Calculated results with some random noise added

crystal; space group; system; method; remark; result
Hf0.5Zr0.5O2 in hafnia's polar orthorhombic form, with Hf and Zr in alternate (001) planes; -; Al on Zr's site next to Y on Zr's site; approximate HSE06; -; complex binding energy, Al_Zr(0) + Y_Zr(0) → Al_Zr–Y_Zr(0) 1.27 eV
wurtzite BeO; -; vacancy of Be next to a vacancy of O; approximate HSE06; "v_Be–v_O(-4) is lower with its parts further apart; v_Be–v_O(-4) may not be converged"; energy lowering upon pairing, v_Be(-2) + v_O(-2) → v_Be–v_O(-4) -1.77 eV
monoclinic ZrO2; -; first-neighbour pair formed by a single H interstitial and a single Mg atom replacing Zr; approximate HSE06; -; binding energy for Mg_Zr(-2) + H_i(+1) → Mg_Zr–H_i(-1) 1.27 eV
θ-Al2O3; -; Ga_Al substitution paired with Hf on the Al site; approximate HSE06; -; binding energy at E_F = mid-gap -0.27 eV
wurtzite AlN; -; C on the N sublattice as a nearest neighbour of substitutional O on the N site; approximate HSE06; -; binding energy associated with C_N(0) + O_N(+1) → C_N–O_N(+1) 0.19 eV
4H-SiC; -; nearest-neighbor pair of a Si_C substitution and B at a C site; approximate HSE06; -; binding energy (positive if they attract) (B_C(0) + Si_C(0) → B_C–Si_C(0)) 1.23 eV
alpha-quartz SiO2; -; Ge_Si substitution next to a K_i interstitial; approximate HSE06; -; binding energy for E_F pinned at the valence band's top 0.26 eV
beta-Ga2O3; C2/m; Ge_Ga-V_O pair; approximate HSE06; -; E_B (neutral) 0 eV
baddeleyite-type HfO2; -; C_O-Li_i complex; approximate HSE06; -; binding energy (positive if they attract) (C_O(0) + Li_i(+1) → C_O–Li_i(+1)) 0.49 eV
diamond; -; single As atom replacing C adjacent to Be on the C sublattice; approximate HSE06; -; pair binding energy at total charge 0 2.41 eV
wurtzite GaN; -; F_N-P_N complex; approximate HSE06; -; equilibrium binding energy at mid-gap 0.12 eV